# Learned estimates of DFT results (not simulated directly)

With ML-r2SCAN+rVV10 with HSE06 band edges, we obtain for a cubic RhSi (100) contact on tetragonal ScVO₄ (101) (remark: this method failed a lab check) a Schottky barrier Φn of 0.51 eV.
Calculations on MgSn2Sb2 (C2) (at 300 K) with ML-r2SCAN+rVV10 yield an isotopically pure lattice thermal conductivity of 3.3 W m-1 K-1.
Calculations on the point defect Se_Bi in BiYSe₃ (P2₁/m, #11) with ML-r2SCAN+rVV10 with HSE06 band edges (remark: further charges may be stable) yield a (0/1-) acceptor level above the valence band of 0.90 eV.
With ML-r2SCAN+rVV10 with HSE06 band edges, we obtain for the point defect Zn_In in In₂CdGeAs₄ (I4̄2m, #121) (remark: further charges may be stable) a (0/1-) acceptor level above the valence band of 0.00 eV.